Estimates, from a fitted model

Columns: ML-estimated electron affinity [electronvolts]; ML-estimated modulus of compression [gigapascals]; ML-estimated total thermal conductivity [W/(m K)]; ML-estimated fundamental gap [electron-volts]
Li₈N₂O = 1.8 56 4.24 2.8
RbCl0.7Br0.3 = 0.59 16.2 2.00 7.6
praseodymium trihydride = 3.1 75 4.58 2.2
CH₅N₂GeBr₃ = 3.5 10.6 1.20 3.0
RbHgC₃Se₃N₃ = 3.1 11.0 1.02 3.2
LiScCl₄ = 3.7 18.8 1.77 5.3
LiHoCl₄ = 2.4 31.7 1.20 6.7
Sr₉Ca₄S₁₃ = 2.0 57 5.9 4.2
Be₂F₇Na₃ = 0.33 37.8 2.71 10.3
CaCdS₂ = 3.3 65 2.40 3.2
PSiAs (No. 29) = 4.0 69 11.4 1.4
RbMoF7 = 4.8 15.5 1.14 4.2
MoCl₆ = 5.5 11.3 1.47 2.1
H5SnBr3SN2 = 3.8 13.6 1.03 2.6
F = 4.4 4.01 2.33 6.1
ZrTiSe₆ = 4.6 43.0 1.91 0.75